Machine-learning estimates, not calculations

Ca (111) coating on wolframite-type ZnWO4 (010) / surrogate r²SCAN+rVV10 (remark: this method failed a lab check: a work of adhesion's change between two substrates) / interfacial cleavage energy: 1.9 J/m2
Pnma NiSi(001) on Pm-3m CoAl(110) / surrogate r²SCAN+rVV10 / work of separation (WoS): 3.5 J/m2
monoclinic Ba2TiO4 (001)/rhombohedral NaYS2 (10-14) / surrogate r²SCAN+rVV10 / work of separation (WoS): 1 J/m2
CuAu (101) coating on zircon-type YPO4 (100) / surrogate r²SCAN+rVV10 (remark: this method failed a lab check: a work of adhesion's change between two substrates) / interfacial cleavage energy: 0.7 J/m2
Fm-3m SrTe(100) on Pnma BaI2(100) / surrogate r²SCAN+rVV10 / work of separation (WoS): 0.4 J/m2
cubic Mo3Si (100)/CuAu-type NbIr (110) / surrogate r²SCAN+rVV10 / work of separation (WoS): 4.9 J/m2
I-4 Cu2ZnSnS4(100) on P-4m2 InGaP2(001) [zincblende (100)] / surrogate r²SCAN+rVV10 / work of separation (WoS): 1.2 J/m2
Pd(001) on GeO2(101) (rutile structure) / surrogate r²SCAN+rVV10 (remark: this method failed a lab check: a work of adhesion's change between two substrates) / interfacial cleavage energy: 1.6 J/m2